Estimates for ideal, clean interfaces

cubic MgPd (111) on cubic CdTe (111)B / surrogate r2SCAN+rVV10 (remark: this method failed a lab check: work of separation) / interface separation energy: 1.67 J m-2
monoclinic ZrS<sub>3</sub> (001) on cubic ScPtSb (110) / surrogate r2SCAN+rVV10 / interface separation energy: 0.89 J m-2
I-42d CuAlS2(101) on Pm-3m ScF3(110) / surrogate r2SCAN+rVV10 / interface separation energy: 1.14 J m-2
Sn (100)/Y-terminated YB<sub>2</sub> (11−21) / surrogate r2SCAN+rVV10 (remark: this method has passed no lab check, and failed one on pairs that react) / work of interfacial separation per unit area: 1.86 J m-2
cubic Ca (100) on hexagonal Ru (10-11) / surrogate r2SCAN+rVV10 / interface separation energy: 2.57 J m-2
C2/m MgV2O6(001) on I4/mmm Sr4As2O(001) / surrogate r2SCAN+rVV10 / interface separation energy: 1.76 J m-2
cubic Mo<sub>3</sub>Ga (110) on cubic BN (110) / surrogate r2SCAN+rVV10 (remark: this method failed a lab check: work of separation) / interface separation energy: 2.53 J m-2
cubic LaPt<sub>2</sub> (110) on tetragonal CuAlSe<sub>2</sub> (110) / surrogate r2SCAN+rVV10 (remark: this method failed a lab check: work of separation) / interface separation energy: 1.81 J m-2
Pt<sub>3</sub>Sn (111)/Na<sub>2</sub>O (110) / surrogate r2SCAN+rVV10 (remark: this method failed a lab check: a work of adhesion's change between two substrates) / work of interfacial separation per unit area: 1.16 J m-2
hexagonal Zr<sub>5</sub>Al<sub>3</sub>C (10-10) on rhombohedral Ba<sub>3</sub>V<sub>2</sub>O<sub>8</sub> (01-12) / surrogate r2SCAN+rVV10 (remark: this method failed a lab check: work of separation) / interface separation energy: 0.96 J m-2
Rh(111) on HfC(110) (rock salt structure) / surrogate r2SCAN+rVV10 (remark: this method has passed no lab check, and failed one on pairs that react) / work of interfacial separation per unit area: 5.12 J m-2
cubic HfMo<sub>2</sub> (100) on tetragonal Cs<sub>2</sub>HgO<sub>2</sub> (001) / surrogate r2SCAN+rVV10 (remark: this method failed a lab check: work of separation) / interface separation energy: 1.41 J m-2
tetragonal InBi (102) on tetragonal CoF<sub>2</sub> (101) / surrogate r2SCAN+rVV10 (remark: this method failed a lab check: work of separation) / interface separation energy: 0.51 J m-2
Mo(110) on LaPO4(010) (monazite structure) / surrogate r2SCAN+rVV10 (remark: this method failed a lab check: a work of adhesion's change between two substrates) / work of interfacial separation per unit area: 1.02 J m-2
Sr (111)/TiSi (210) / surrogate r2SCAN+rVV10 (remark: this method has passed no lab check, and failed one on pairs that react) / work of interfacial separation per unit area: 1.66 J m-2
hexagonal Os (0001) on cubic PbSe (100) / surrogate r2SCAN+rVV10 (remark: this method failed a lab check: work of separation) / interface separation energy: 1.78 J m-2
orthorhombic Pd<sub>2</sub>B (101) on orthorhombic Cu<sub>3</sub>Ge (100) / surrogate r2SCAN+rVV10 / interface separation energy: 2.5 J m-2
orthorhombic TaNi<sub>3</sub> (001) on cubic Cu (111) / surrogate r2SCAN+rVV10 / interface separation energy: 4.1 J m-2
Zr(0001) on MoSi2(001) (molybdenum disilicide structure) / surrogate r2SCAN+rVV10 (remark: this method has passed no lab check, and failed one on pairs that react) / work of interfacial separation per unit area: 4.22 J m-2
hexagonal MoP (10-10) on cubic LaSe (100) / surrogate r2SCAN+rVV10 / interface separation energy: 2.28 J m-2
orthorhombic TaB (010) on hexagonal Ti<sub>2</sub>InN (0001) / surrogate r2SCAN+rVV10 / interface separation energy: 5.67 J m-2
cubic YSe (100) on hexagonal Ti<sub>2</sub>AlN (0001) / surrogate r2SCAN+rVV10 / interface separation energy: 2.17 J m-2
hexagonal Co (0001) on orthorhombic BaCu<sub>2</sub>Se<sub>2</sub> (001) / surrogate r2SCAN+rVV10 (remark: this method failed a lab check: work of separation) / interface separation energy: 2.15 J m-2
Pnma ZrPtGe(001) on I4/mmm HfH2(101) / surrogate r2SCAN+rVV10 / interface separation energy: 2.65 J m-2